| Crystal | Space group | Functional | Remark | Highest optical phonon frequency at Γ [1/cm] |
|---|---|---|---|---|
| Ba4As2Se | I-42d, tetragonal | ML-r2SCAN+rVV10 | without LO-TO splitting | 147 |
| Ba2As6O11 | P-1 | ML-DFT (r2SCAN) | without LO-TO splitting | 844 |
| Nb3ScY2O12 | P2/m, monoclinic | ML-DFT (r2SCAN) | without LO-TO splitting | 838 |
| Au8GaCo5 | F-43m, cubic | ML-r2SCAN+U | without LO-TO splitting | 228 |
| TiPo3S8 | Ia-3 | ML-HSEsol | without LO-TO splitting | 369 |
| Sr3GeO | Imma, orthorhombic | ML-r2SCAN+rVV10 | without LO-TO splitting | 357 |
| CaPm31N31S | P-1 | ML-DFT (r2SCAN) | without LO-TO splitting | 559 |
| TiRaO3 | Pm-3m, cubic | ML-DFT (r2SCAN) | without LO-TO splitting | 423 |
| Fe3Hf2Ca2Sr3Ge10 | Cmcm, orthorhombic | ML-DFT (r2SCAN) | without LO-TO splitting | 279 |
| W2Bi3CuV3O19 | P21/m, monoclinic | ML-r2SCAN+U | without LO-TO splitting | 1009 |
| Au7NiLa12 | R-3m, rhombohedral | ML-DFT (r2SCAN) | without LO-TO splitting | 132 |
| MnPb2O4 | I4/mmm, tetragonal | ML-r2SCAN+U | without LO-TO splitting | 575 |
| VAg3Se2S2 | P2, monoclinic | ML-r2SCAN+rVV10 | without LO-TO splitting | 413 |
| Cr3Cu3O10 | P-31m | ML-DFT (r2SCAN) | without LO-TO splitting | 741 |
| C6H14O2S2 | C2 | ML-hybrid DFT (HSE06) | without LO-TO splitting | 3265 |
| gadolinium pyrosilicate (Gd2Si2O7) | P21/c, monoclinic | ML-DFT (r2SCAN) | without LO-TO splitting | 1097 |
| Ca2ScRhO6 | C2/m | ML-DFT (r2SCAN) | without LO-TO splitting | 748 |
| Y4OS5 | C2/m, monoclinic | ML-r2SCAN+rVV10 | without LO-TO splitting | 460 |
| VCuRb2Te4 | Fddd, orthorhombic | ML-r2SCAN+rVV10 | without LO-TO splitting | 312 |
| Sc3Li2CsTe6 | C2/m, monoclinic | ML-r2SCAN+rVV10 | without LO-TO splitting | 295 |
| NiBa | Fm-3m, cubic | ML-hybrid DFT (HSE06) | without LO-TO splitting | 183 |
| Mn3AsS4 | P-43m | ML-DFT (r2SCAN) | without LO-TO splitting | 327 |
| LaSbTe3 | Pna21, orthorhombic | ML-DFT (r2SCAN) | without LO-TO splitting | 166 |
| strontium orthoborate (Sr3(BO3)2) | R-3c, rhombohedral | ML-DFT (r2SCAN) | without LO-TO splitting | 1263 |
| ErCsP4O12 | P21/c, monoclinic | ML-PBE0 | without LO-TO splitting | 1353 |
| TiSc2CaO6 | R3, rhombohedral | ML-DFT (r2SCAN) | without LO-TO splitting | 682 |
| V3Cs3O10 | Pnnm, orthorhombic | ML-DFT (r2SCAN) | without LO-TO splitting | 1067 |
| Sn3Ni3MnBa2O11 | C2/m, monoclinic | ML-r2SCAN+U+rVV10 | without LO-TO splitting | 659 |
| Al6Ca4PoO12 | I-43m, cubic | ML-DFT (r2SCAN) | without LO-TO splitting | 913 |
| BiSbIrO6 | P42nm, tetragonal | ML-r2SCAN+U | without LO-TO splitting | 726 |
| TbRbS2 | R-3m, rhombohedral | ML-DFT (r2SCAN) | without LO-TO splitting | 273 |
| ThTe2S6 | P42/m, tetragonal | ML-r2SCAN+rVV10 | without LO-TO splitting | 393 |